Machine-learning estimates, not calculations

[estimated HSE06] 4H-SiC, nearest-neighbor pair of substitutional Mg on the Si sublattice and As substituting for Si: binding energy (positive if they attract) (As_Si(+1) + Mg_Si(0) → As_Si–Mg_Si(+1)) = 0.17 eV
[estimated HSE06] wurtzite GaN, Hf on the Ga site beside Cu in place of one Ga atom: association energy for Cu_Ga(-2) + Hf_Ga(+1) → Cu_Ga–Hf_Ga(-1) = 1.08 eV